Estimates for ideal, clean interfaces

| Formula | Method | Remark | Result |
|---|---|---|---|
| orthorhombic silver(III) oxide (010) with a rhombohedral CaPdF₆ (011̄2) overlayer | estimated r2SCAN+rVV10 | - | work per unit area to separate the interface into two free surfaces 0.8 J/m^2 |
| M'-GdTaO₄ (001) with an orthorhombic zinc silicon nitride (010) overlayer | estimated r2SCAN+rVV10 | - | work per unit area to separate the interface into two free surfaces 2.6 J/m^2 |
| silica (101) (I4̄2d) with a hexagonal beryllium oxide (112̄0) overlayer | estimated r2SCAN+rVV10 | - | work per unit area to separate the interface into two free surfaces 1.6 J/m^2 |
| cubic barium zirconate (100) with an orthorhombic Pb₂OClF (010) overlayer | estimated r2SCAN+rVV10 | - | work per unit area to separate the interface into two free surfaces 0.5 J/m^2 |
| cubic gallium phosphide (110) with a rhombohedral SrSn₂As₂ (0001) overlayer | estimated r2SCAN+rVV10 | this method failed a lab check: work of separation | work per unit area to separate the interface into two free surfaces 0.5 J/m^2 |
| tetragonal Ti₅Se₄ (100) with a cubic MgAg (110) overlayer | estimated r2SCAN+rVV10 | - | work per unit area to separate the interface into two free surfaces 0.9 J/m^2 |
| orthorhombic BaAg₂ (011) with a hexagonal thulium (0001) overlayer | estimated r2SCAN+rVV10 | - | work per unit area to separate the interface into two free surfaces 1.7 J/m^2 |
| P6/mmm ZrB2(11-20) on P-421c Pd4Se(100) | estimated r2SCAN+rVV10 | - | work per unit area to separate the interface into two free surfaces 4.5 J/m^2 |
| hexagonal molybdenum diselenide (0001) with a cubic cesium lead bromide (110) overlayer | estimated r2SCAN+rVV10 | - | work per unit area to separate the interface into two free surfaces 0.2 J/m^2 |
| R-3m Bi(0001) on Fm-3m YB12(111) | estimated r2SCAN+rVV10 | - | work per unit area to separate the interface into two free surfaces 0.9 J/m^2 |
| trigonal titanium disulfide (0001) with a rhombohedral B₁₃C₂ (011̄2) overlayer | estimated r2SCAN+rVV10 | this method failed a lab check: work of separation | work per unit area to separate the interface into two free surfaces 1.7 J/m^2 |
| orthorhombic calcium titanate (100) with a cubic AuZn (110) overlayer | estimated r2SCAN+rVV10 | this method failed a lab check: work of separation | work per unit area to separate the interface into two free surfaces 1.1 J/m^2 |
| Fm-3m TaC(100) on C2/m Ni3Sn4(20-1) | estimated r2SCAN+rVV10 | - | work per unit area to separate the interface into two free surfaces 1.7 J/m^2 |
| Pm-3n V3Sb(111) on Pm-3n Mo3Ge(100) | estimated r2SCAN+rVV10 | - | work per unit area to separate the interface into two free surfaces 4.8 J/m^2 |
| Pnma TiSi(210) on I4/mmm K2UO4(001) | estimated r2SCAN+rVV10 | this method failed a lab check: work of separation | work per unit area to separate the interface into two free surfaces 0.8 J/m^2 |
| hexagonal tantalum diboride (101̄1) with a tetragonal Mo₃B₂ (201) overlayer | estimated r2SCAN+rVV10 | - | work per unit area to separate the interface into two free surfaces 4.3 J/m^2 |
| F-43m AlP(111)B on P21/m PbTi3O7(001) | estimated r2SCAN+rVV10 | - | work per unit area to separate the interface into two free surfaces 0.9 J/m^2 |
| hexagonal LaCu₂ (101̄1) with a cubic tantalum nitride (100) overlayer | estimated r2SCAN+rVV10 | - | work per unit area to separate the interface into two free surfaces 1.9 J/m^2 |
| wurtz-stannite copper zinc silicon sulfide (010) with a bcc chromium (100) overlayer | estimated r2SCAN+rVV10 | this method failed a lab check: work of separation | work per unit area to separate the interface into two free surfaces 1.4 J/m^2 |
| Pm-3m Ni3Ge(100) on Fm-3m YP(100) | estimated r2SCAN+rVV10 | - | work per unit area to separate the interface into two free surfaces 3.1 J/m^2 |
| bcc molybdenum (111) with a cubic calcium (111) overlayer | estimated r2SCAN+rVV10 | - | work per unit area to separate the interface into two free surfaces 2.4 J/m^2 |
| Si-terminated A15-type trimolybdenum silicide (110) covered by Pt₃Sn (111) | estimated r2SCAN+rVV10 | this method has passed no lab check, and failed one on pairs that react | reversible work per unit area to separate the interface into two free surfaces 3.3 J/m^2 |
| tetragonal pentatungsten trisilicide (101) with a β-Ta₂N (0001) overlayer | estimated r2SCAN+rVV10 | - | work per unit area to separate the interface into two free surfaces 5.4 J/m^2 |
| tetragonal CoPt (101) with a cubic Nb₃Pt (111) overlayer | estimated r2SCAN+rVV10 | - | work per unit area to separate the interface into two free surfaces 4.1 J/m^2 |
| hexagonal PtSb (101̄0) with a CrB-type nickel monoboride (110) overlayer | estimated r2SCAN+rVV10 | - | work per unit area to separate the interface into two free surfaces 1.8 J/m^2 |
| hexagonal molybdenum disulfide (0001) with a tetragonal TaMoN (001) overlayer | estimated r2SCAN+rVV10 | this method failed a lab check: work of separation | work per unit area to separate the interface into two free surfaces 0.9 J/m^2 |
| R-3c Zr3O(0001) on R-3c CaCO3(10-14) | estimated r2SCAN+rVV10 | this method failed a lab check: work of separation | work per unit area to separate the interface into two free surfaces 1.1 J/m^2 |
| Sn(100) on Ga2O3(11−20) (corundum structure) | estimated r2SCAN+rVV10 | this method failed a lab check: a work of adhesion's change between two substrates | reversible work per unit area to separate the interface into two free surfaces 0.6 J/m^2 |
| tetragonal Hf₃Si₂ (110) with a β-Ta₂N (101̄0) overlayer | estimated r2SCAN+rVV10 | - | work per unit area to separate the interface into two free surfaces 4.2 J/m^2 |
| P42/mnm RuO2(101) on C2/m NbAs2(20-1) | estimated r2SCAN+rVV10 | - | work per unit area to separate the interface into two free surfaces 1.9 J/m^2 |
| Fm-3m BaTe(100) on P63mc BeO(11-20) | estimated r2SCAN+rVV10 | - | work per unit area to separate the interface into two free surfaces 0.4 J/m^2 |
| Im-3m Cr(110) on Fm-3m Ag(110) | estimated r2SCAN+rVV10 | - | work per unit area to separate the interface into two free surfaces 2.9 J/m^2 |